Estimates for ideal, clean interfaces

Compound; Functional; Remark; Result
Cu (111) on a TiSi₂ (111) (C49 structure) substrate; ML-predicted r²SCAN+rVV10; this method has passed no lab check, and failed one on pairs that react; separation work 2.9 J m⁻²
Fm-3m Ag(111) on P63/mmc Os(0001); ML-predicted r²SCAN+rVV10; -; ideal work of separation (W_sep) 3.25 J m⁻²
Fm-3m Al(110) on Fm-3m TbTe(100); ML-predicted r²SCAN+rVV10; -; ideal work of separation (W_sep) 0.9 J m⁻²
I4/mmm TiAl3(112) on Cmcm NaAlF4(010); ML-predicted r²SCAN+rVV10; this method failed a lab check: work of separation; ideal work of separation (W_sep) 0.25 J m⁻²
Ce (001) on a Sr-terminated SrMoO₃ (001) (cubic perovskite type) substrate; ML-predicted r²SCAN+rVV10; this method has passed no lab check, and failed one on pairs that react; separation work 1.38 J m⁻²
P4mm BaTiO₃ (110) grown on P31c Si₃N₄ (101̄0); ML-predicted r²SCAN+rVV10; -; ideal work of separation (W_sep) 2.76 J m⁻²
I4̄ ZnGa₂Te₄ (100) grown on Pm3̄m UO₃ (110); ML-predicted r²SCAN+rVV10; -; ideal work of separation (W_sep) 0.55 J m⁻²
Pm-3m Sr3SnO(110) on Pm-3m LaPd3(111); ML-predicted r²SCAN+rVV10; -; ideal work of separation (W_sep) 1.21 J m⁻²
AgMg (110) on an OsO₂ (110) (rutile type) substrate; ML-predicted r²SCAN+rVV10; this method has passed no lab check, and failed one on pairs that react; separation work 2.44 J m⁻²
P6/mmm TiB₂ (0001) grown on Pm3̄m LaB₆ (111); ML-predicted r²SCAN+rVV10; -; ideal work of separation (W_sep) 4.32 J m⁻²
Na (110) on a Si-terminated V₃Si (111) (A15 type) substrate; ML-predicted r²SCAN+rVV10; this method has passed no lab check, and failed one on pairs that react; separation work 1.27 J m⁻²
I4/mmm NbGa₃ (112) grown on R3m GeTe (112̄0); ML-predicted r²SCAN+rVV10; this method failed a lab check: work of separation; ideal work of separation (W_sep) 1.06 J m⁻²
Fm-3m PtSn2(110) on F-43m SiC(110); ML-predicted r²SCAN+rVV10; this method failed a lab check: work of separation; ideal work of separation (W_sep) 2.01 J m⁻²
I4₁/amd TiO₂ (112) grown on F4̄3m ZnS (110); ML-predicted r²SCAN+rVV10; -; ideal work of separation (W_sep) 0.69 J m⁻²
TiN (001) on a MoC (101̄0) (tungsten carbide type) substrate; ML-predicted r²SCAN+rVV10; this method has passed no lab check, and failed one on pairs that react; separation work 2.3 J m⁻²
Fm3̄m BaF₂ (111) grown on Cmcm DyCl₃ (010); ML-predicted r²SCAN+rVV10; -; ideal work of separation (W_sep) 0.2 J m⁻²